Provenance: each value below was estimated by a machine-learned model emulating the named method, and none was calculated or measured. Some random noise has been added.

Using ML-estimated HSE06, we find that the incremental binding energy (separate cluster and interstitial minus the combined complex, all neutral) for interstitial W trapped by a vacancy with three In on neighbouring lattice sites in germanium is 2.2 eV.
If you need the interfacial work of separation for the Sn(100)-on-wurtzite-type GaN(10-10) interface carrying 3/4 ML of N (remark: not checked against measurements), ML-estimated r2SCAN gives 1.4 J/m2.
ML-estimated HSE06 puts the interstitial trapping energy for the defect in germanium made by adding vanadium at an interstitial site to a vacancy decorated with four Bi on adjacent substitutional sites (remark: all defects neutral) at 0.9 eV.
Checked the ML-estimated r2SCAN impurity-modified work of separation for an overlayer of Pt(111) on AlF3(01-12) (rhombohedral trifluoride structure) with 2.8 atoms of S per square nanometre at the buried interface (remark: not checked against measurements) and got 0.0 J/m2.
Within ML-estimated HSE06, the pairwise binding energy for Ti substituting for Hf next to interstitial Au in monoclinic HfO2 (remark: all defects neutral) comes to about 1.3 eV.
For reference, the ML-estimated r2SCAN+rVV10 work of separation after relaxation for Hf-ended orthorhombic perovskite-type SrHfO3(101) covered first with 12.1 atoms/nm² of C and then with NiAl(110) (remark: this method failed a lab check: a work of adhesion's change between two substrates) is 0.74 J/m².
